Predictions of a model fitted to DFT (not simulated directly).

Calculations on Ni3Ge on N-terminated diamond(110) with ML-r2SCAN with HSE06 band edges (remark: this method failed a lab check) yield an n-type Schottky barrier of 2.50 eV.
With ML-r2SCAN+rVV10, we obtain for (NH4)2WBr6 (space group Fm-3m) an effective mass of electrons of 1.30 mₑ.
Calculations on an aluminum-for-titanium substitution in TiO2 (space group Pbcn) with ML-r2SCAN with HSE06 band edges (remark: further charges may be stable) yield a transition level ε(0/-1) measured from the VBM of 0.76 eV.
With ML-r2SCAN with HSE06 band edges, we obtain for a molybdenum-for-lanthanum substitution in LaBiCu2O2Se2 (space group P4mm) (at the defect's most favorable μ limit) (remark: further charges may be stable) a defect formation energy E^f for a mid-gap Fermi level of 2.30 eV.
With ML-r2SCAN+rVV10 with HSE06 band edges, we obtain for the Sb(0001)–1L-MoSSe (S side down) interface (remark: this method failed a lab check) an n-type Schottky barrier of 0.13 eV.
Calculations on KNaNi2O4 (space group C2/m) with ML-HSE06 yield an ε_inf of 4.59.
With ML-r2SCAN+rVV10 with HSE06 band edges, we obtain for CaF2(110) [Fm-3m] on Al2O3(0001) [R-3c] a band offset VBM(CaF2) − VBM(Al2O3) of -2.13 eV.
With ML-r²SCAN, we obtain for Nb3Ga2FeCo3Ir (space group P-6m2) a ħω_p of 1.83 eV.
Calculations on SrGa4O7 (space group C2/c) (temperature: 300) with ML-r²SCAN yield an average lattice thermal conductivity κL at room temperature without isotope scattering (Boltzmann transport equation, r2SCAN) of 5.3 W/m·K.
With ML-r2SCAN+rVV10, we obtain for BN(0001) [P63/mmc] with an AgInTe2(001) [I-42d] overlayer (remark: this method failed a lab check) a work of separation per unit area of 0.20 J m-2.
Calculations on KNaSr2Hf2Ta2N8 (space group Pm) with ML-r²SCAN yield an estimated E_gap of 1.20 eV.
Calculations on amorphous SiO2-B2O3-Al2O3 (molar ratio 90.7:6:3.3) with ML-r2SCAN with HSE06's shift (remark: a learned potential made the glass; this method failed a lab check) yield an estimated Eg (Tauc) of 7.85 eV.
Calculations on Co2GaRh (space group Fm-3m) with ML-r²SCAN yield an estimated E_gap of 0.00 eV.
With an ML model of a dielectric-dependent hybrid + spin-orbit coupling, we obtain for a β-Ga2O3/β-AlInxGa1−xO3 (x = 0.25) heterostructure, coherently strained to (001)-oriented β-Al0.25In0.25Ga1.5O3 (remark: this method failed a lab check) a band offset VBM(β-Ga2O3) − VBM(β-AlIn0.25Ga0.75O3) of 0.16 eV.
With ML-HSE06, we obtain for MgHfNb2O8 (space group C2/c) an ε_inf of 4.34.
With ML-RPBE, we obtain for MgRh2PdC (111) (space group P4/mmm) an adsorption energy of atomic oxygen at the GGA-RPBE level of -0.04 eV.
With ML-r²SCAN, we obtain for La3Ru2 (010) (space group Fddd) a work function φ of 2.57 eV.
With ML-r²SCAN, we obtain for Lu2HgO4 (space group Fd-3m) a mh* of 1.69 mₑ.
Calculations on ZnSiO3 (space group P21/c) with ML-r²SCAN yield a B0 of 99 GPa.
Calculations on ZnGa2O4(100) [Fd-3m] on SnO2(101) [P42/mnm] with ML-r2SCAN+rVV10 with HSE06 band edges yield a band offset VBM(ZnGa2O4) − VBM(SnO2) of -0.43 eV.
With ML-r2SCAN+rVV10 with HSE06 band edges, we obtain for an aluminum-for-indium substitution in Ba3InP3 (space group Pnma) (remark: further charges may be stable) a transition level ε(+1/0) measured from the VBM of 0.01 eV.
With ML-r2SCAN+rVV10 with HSE06 band edges, we obtain for Ca4As2O(001) [I4/mmm] on GeTe(110) [Fm-3m] a band offset VBM(Ca4As2O) − VBM(GeTe) of -0.74 eV.
With ML-r2SCAN+U, we obtain for Rb3V12Cu2SO35 (space group Pma2) a shear modulus of elasticity of 19.6 GPa.
With ML-DD-RSH-CAM, we obtain for a lithium-for-cadmium substitution in CdAl4As4Se (space group R3m) (remark: further charges may be stable) a transition level ε(0/-1) measured from the VBM of 0.35 eV.
With ML-r²SCAN, we obtain for amorphous Fe43B43Zr9Cu5 (remark: a learned potential made the glass) a per-atom formation energy of -0.11 eV atom⁻¹.
Calculations on the (110) surface of CdTe (space group F-43m) with ML-RPBE yield a RPBE adsorption energy of HCOO of 0.33 eV.
With ML-r2SCAN+rVV10 with HSE06 band edges, we obtain for BeSe(110) [F-43m] on Ta2O5(100) [C2/c] a band offset VBM(BeSe) − VBM(Ta2O5) of 3.14 eV.
With ML-r2SCAN+rVV10, we obtain for bilayer CdPSe3 (remark: this method failed a lab check) a separation energy per unit area of 0.249 J m-2.
With ML-r2SCAN+rVV10, we obtain for Tl6Si2Se6S (space group P-1) an estimated E_gap of 1.69 eV.
With ML-r²SCAN, we obtain for the (210) surface of Ba3CrN4 (space group Pbca) a surface energy of 0.63 J m-2.
With ML-r²SCAN, we obtain for a neutral vacant beryllium site in BeCdSn2Sb4 (space group I-4) (Be-rich limit) an E_form of 1.19 eV.
Calculations on Ta2MoFe6 (10-10) (space group P63mc) with ML-r²SCAN yield a work function φ of 4.29 eV.